Surrogate-model predictions

ML-HSE06 predicts that Pt on Si's site next to interstitial Ni in diamond cubic Si (Fd-3m) has a binding energy for (Pt_Si–Ni_i)⁰ formed from Pt_Si⁰ + Ni_i⁰ (> 0 is attractive) of 0.53 eV.
estimated HSE06 gives a complex of a Cu atom occupying a Hf lattice site and a Ta atom occupying a Hf lattice site in m-HfO2 a binding energy for (Cu_Hf–Ta_Hf)⁰ formed from Cu_Hf⁻ + Ta_Hf⁺ (> 0 is attractive) of 0.47 eV.
surrogate HSE06 gives In on C's site next to Sb on Si's site in 4H-SiC (P63mc) a binding energy for (In_C–Sb_Si)⁰ formed from In_C⁻ + Sb_Si⁺ (> 0 is attractive) of 0.51 eV.
ML-predicted HSE06 predicts that a complex of a missing O atom and Cu at an interstitial site in theta-Al2O3 has a binding energy for neutral pair from neutral constituents (> 0 is attractive) of 2.07 eV.
estimated HSE06 predicts that a complex of a S atom occupying an O lattice site and Mn at an interstitial site in baddeleyite (ZrO2) has a binding energy for (S_O–Mn_i)²⁺ formed from S_O⁰ + Mn_i²⁺ (> 0 is attractive) of 0.36 eV.